Estimates from a network trained on simulations for known or invented materials (not calculations)

magnesium metaniobate in Pbcn, orthorhombic, interchange of one Mg atom and one Nb atom, charge: 0 | ML-r2SCAN | energy to exchange two nearby atoms: 1.39 eV
Ni7Se4 in P21212, Ni and Se on each other's sites, charge: 0 | ML-r2SCAN | energy to exchange two nearby atoms: 2.83 eV
CaSc2Si2 in P4/mbm, Si and Ca on each other's sites, charge: 0 | ML-r2SCAN | energy to exchange two nearby atoms: 3.68 eV
Ti2V3Mo4 in P-3m1, trigonal, interchange of one Mo atom and one V atom, charge: 0 | ML-r2SCAN | energy to exchange two nearby atoms: -0.16 eV
FeNi6Al5 in Cmmm, Al and Fe on each other's sites, charge: 0 | ML-r2SCAN | energy to exchange two nearby atoms: -0.06 eV
PtIn in Pm-3m, In and Pt on each other's sites, charge: 0 | ML-r2SCAN | energy to exchange two nearby atoms: 1.46 eV
LaCu2Si2 in I4/mmm, tetragonal, interchange of one Cu atom and one Si atom, charge: 0 | ML-r2SCAN | energy to exchange two nearby atoms: 1.28 eV
Ag9ZnAl2 in P4/mmm, Al and Zn on each other's sites, charge: 0 | ML-r2SCAN | energy to exchange two nearby atoms: -0.09 eV
ZnGaAlO4 in I-4m2, tetragonal, interchange of one Al atom and one Zn atom, charge: 0 | ML-r2SCAN | energy to exchange two nearby atoms: 0.38 eV
YGaN2 in Pmc21, Ga and Y on each other's sites, charge: 0 | ML-r2SCAN | energy to exchange two nearby atoms: 1.02 eV
C7H7NO6Sr in P-1, triclinic, interchange of one Sr atom and one C atom, charge: 0 | ML-r2SCAN+rVV10 | energy to exchange two nearby atoms: 4.31 eV
Ti3NbMn8 in P3m1, trigonal, interchange of one Nb atom and one Mn atom, charge: 0 | ML-r2SCAN | energy to exchange two nearby atoms: 0.54 eV
Sc5Ga11Sb4As12 in P-43m, cubic, interchange of one Sc atom and one Ga atom, charge: 0 | ML-r2SCAN+rVV10 | energy to exchange two nearby atoms: 1.78 eV
Y2AuGe3 in Fmmm, Au and Ge on each other's sites, charge: 0 | ML-r2SCAN | energy to exchange two nearby atoms: 0.43 eV
Mo5Si2 in Pmm2, orthorhombic, interchange of one Si atom and one Mo atom, charge: 0 | ML-r2SCAN | energy to exchange two nearby atoms: 2.33 eV
RbPrTe4 in P4/nbm, tetragonal, interchange of one Rb atom and one Te atom, charge: 0 | ML-r2SCAN+rVV10 | energy to exchange two nearby atoms: 2.73 eV
FeCo2Ni in P-3m1, trigonal, interchange of one Ni atom and one Fe atom, charge: 0 | ML-r2SCAN | energy to exchange two nearby atoms: -0.08 eV
Hf2GeSn in P21/m, monoclinic, interchange of one Ge atom and one Sn atom, charge: 0 | ML-r2SCAN | energy to exchange two nearby atoms: 0.03 eV
BiY3S6 in P21/m, monoclinic, interchange of one Bi atom and one Y atom, charge: 0 | ML-r2SCAN | energy to exchange two nearby atoms: 0.48 eV
RuGa in Pm-3m, Ga and Ru on each other's sites, charge: 0 | ML-r2SCAN | energy to exchange two nearby atoms: 1.96 eV
ZrHf2N in Cmmm, orthorhombic, interchange of one Hf atom and one Zr atom, charge: 0 | ML-r2SCAN | energy to exchange two nearby atoms: 0.41 eV
Sr3Pd2 in R-3, rhombohedral, interchange of one Pd atom and one Sr atom, charge: 0 | ML-r2SCAN | energy to exchange two nearby atoms: 2.75 eV
Tb5Ru19P12 in P-62m, Ru and Tb on each other's sites, charge: 0 | ML-r2SCAN | energy to exchange two nearby atoms: 3.28 eV
LiMgAuSn in F-43m, cubic, interchange of one Au atom and one Sn atom, charge: 0 | ML-r2SCAN | energy to exchange two nearby atoms: 0.63 eV